About these data: all values are estimated by a machine-learned model of the named method and are neither calculated nor measured. Some random noise has been added.

If you need the binding energy (separated minus paired, all defects neutral) for a complex of Cd substituting for Si and the Al interstitial at nearest-neighbour separation in silicon, ML-predicted HSE06 gives 2.6 eV.
Going by ML-predicted HSE06, the neutral-state binding energy for Sn on the W sublattice and one Zn atom in place of a host W atom side by side in WSe2 (P63/mmc) should be 0.5 eV.
With the ML-predicted r2SCAN functional, the segregation energy (negative when the best interface site is more stable than a site inside the semiconductor) for Al on a host lattice site in the interfacial region of amorphous TaYO4/Si(001) (remark: an idealized interface; a learned potential made the glass) works out to -0.9 eV.
For CuPd(110) on Hf-ended SrHfO3(101) (orthorhombic perovskite structure) with F at an areal density of 10.5 nm^-2 trapped beneath the film (remark: not checked against measurements), we find the ML-predicted r2SCAN work of separation (relaxed, with the impurity staying on whichever surface gives the lower energy) to be 1.17 J/m2.
